Recall: the ML-estimated fundamental gap of ordered Al$_{0.5}$In$_{0.5}$As [F$\bar{4}$3m] is 1.20 electron volts.
Recall: the ML-estimated fundamental gap of La2MnZn0.15Ni0.85O6 is 1.78 electron volts.
Recall: the ML-estimated fundamental gap of RbSnAs is 0.91 electron volts.
Recall: the ML-estimated fundamental gap of Cs$_{0.75}$K$_{0.25}$TbSe$_4$ is 1.75 electron volts.
Recall: the ML-estimated fundamental gap of Dy3AsS3 is 1.57 electron volts.
Recall: the ML-estimated fundamental gap of Sr$_{0.95}$Ca$_{0.05}$TiN$_2$ is 1.70 electron volts.
Recall: the ML-estimated fundamental gap of RbNa$_{1.75}$Li$_{5.25}$Si$_2$O$_8$ is 6.65 electron volts.
Recall: the ML-estimated fundamental gap of Cs$_3$AsSe$_3$ is 2.37 electron volts.
Recall: the ML-estimated fundamental gap of Ga$_4$Cd$_2$GeS$_{10}$ is 3.12 electron volts.
Recall: the ML-estimated fundamental gap of Co6Si6Pb2O23 is 2.55 electron volts.
Recall: the ML-estimated fundamental gap of Hg0.8Cd0.2Cr2Se4 is 0.65 electron volts.
Recall: the ML-estimated fundamental gap of SrSe3 is 2.07 electron volts.
Recall: the ML-estimated fundamental gap of La0.23Al0.32In0.13Ga0.32N is 2.95 electron volts.
Recall: the ML-estimated fundamental gap of C$_{40}$H$_{24}$Se$_2$ is 1.37 electron volts.
Recall: the ML-estimated fundamental gap of Li$_{0.9}$Cu$_{0.1}$InS$_2$ is 2.64 electron volts.
Recall: the ML-estimated fundamental gap of WTl$_2$Se$_4$ is 0.75 electron volts.